Estimates for ideal, clean interfaces

| Crystal | Theory | Remark | W_sep [J m⁻²] |
|---|---|---|---|
| film of cubic La (111) on cubic LaMg (111) | estimated r2SCAN+rVV10 | - | 1.7 |
| film of Heusler Co₂FeSi (100) on orthorhombic ScGe₂ (010) | estimated r2SCAN+rVV10 | - | 3.7 |
| film of tetragonal TiH₂ (112) on fcc Ag (111) | estimated r2SCAN+rVV10 | - | 1.6 |
| film of orthorhombic Ni₂Ge (100) on AlB2-type YSi₂ (101̄1) | estimated r2SCAN+rVV10 | - | 2.4 |
| film of Pu2C3-type Y₂C₃ (110) on rhombohedral RbNdS₂ (101̄4) | estimated r2SCAN+rVV10 | this method failed a lab check: work of separation | 1 |
| film of monoclinic TaTe₂ (201̄) on cubic PtSn₂ (110) | estimated r2SCAN+rVV10 | - | 0.5 |
| film of cubic GaSb (110) on hexagonal K₃Bi (101̄0) | estimated r2SCAN+rVV10 | - | 0.4 |
| P-3m1 SiTe2(01-11) on Pm-3m BaSnO3(100) | estimated r2SCAN+rVV10 | this method failed a lab check: work of separation | 0.5 |
| film of orthorhombic PdSe₂ (001) on cubic LiBr (100) | estimated r2SCAN+rVV10 | - | 0.2 |
| film of tetragonal ZrSiS (001) on trigonal Hf₂N₂S (011̄1) | estimated r2SCAN+rVV10 | this method failed a lab check: work of separation | 1 |
| Ba (110)/Pd₂Si (0001) | estimated r2SCAN+rVV10 | this method has passed no lab check, and failed one on pairs that react | 2 |
| film of L12 HfIr₃ (111) on cubic HfW₂ (111) | estimated r2SCAN+rVV10 | - | 6 |
| film of hexagonal Ti₅Si₃ (0001) on rock-salt HoS (100) | estimated r2SCAN+rVV10 | - | 2 |
| film of cubic PdCu₃ (100) on orthorhombic IrSi (101) | estimated r2SCAN+rVV10 | - | 3.4 |
| film of α-Mg₃Sb₂ (0001) on triclinic Fe₃Al₂Si₃ (001) | estimated r2SCAN+rVV10 | - | 2 |
| film of hexagonal FeSn (101̄0) on cuprite Cu₂O (111) | estimated r2SCAN+rVV10 | this method failed a lab check: work of separation | 1.7 |
| film of bcc Mo (111) on trigonal Rb₂PtC₂ (101̄0) | estimated r2SCAN+rVV10 | this method failed a lab check: work of separation | 0.6 |
| Pnma PtSi(100) on Pnma Ni2Si(101) | estimated r2SCAN+rVV10 | - | 3.3 |
| film of monoclinic AlNbO₄ (201̄) on cubic MgS (100) | estimated r2SCAN+rVV10 | - | 0.6 |
| Cu3Au(111) on MoC(10−11) (tungsten carbide structure) | estimated r2SCAN+rVV10 | this method has passed no lab check, and failed one on pairs that react | 3 |
| film of mullite-type Bi₂Al₄O₉ (010) on orthorhombic Sb₂Se₃ (100) | estimated r2SCAN+rVV10 | - | 0.2 |
| film of hcp Os (101̄1) on tetragonal Hf₅Te₄ (100) | estimated r2SCAN+rVV10 | - | 2.8 |
| film of tetragonal W₅Si₃ (100) on hexagonal Tc (101̄1) | estimated r2SCAN+rVV10 | - | 4.3 |
| film of cubic YbHg (110) on tetragonal La₂O₂Te (101) | estimated r2SCAN+rVV10 | this method failed a lab check: work of separation | 1.1 |
| C2/m Nb6C5(11-1) on Fd-3m YPt2(111) | estimated r2SCAN+rVV10 | - | 3.4 |
| film of bcc Na (110) on orthorhombic Zr₃AlN (001) | estimated r2SCAN+rVV10 | - | 1.1 |
| P-3m1 SnS2(0001) on P4/nmm BaHBr(001) | estimated r2SCAN+rVV10 | - | 0.3 |
| film of cubic CaO (100) on antifluorite Li₂O (111) | estimated r2SCAN+rVV10 | - | 0.5 |
| film of hexagonal TiB₂ (101̄1) on Heusler Co₂FeSi (100) | estimated r2SCAN+rVV10 | - | 4.4 |
| film of fcc Pt (100) on tetragonal Pr₂O₂Te (101) | estimated r2SCAN+rVV10 | this method failed a lab check: work of separation | 1.7 |
| film of tetragonal Sn (110) on tetragonal Sm₂O₂Te (101) | estimated r2SCAN+rVV10 | this method failed a lab check: work of separation | 0.8 |
| film of cubic RuAl (110) on cubic BaF₂ (111) | estimated r2SCAN+rVV10 | this method failed a lab check: work of separation | 0.6 |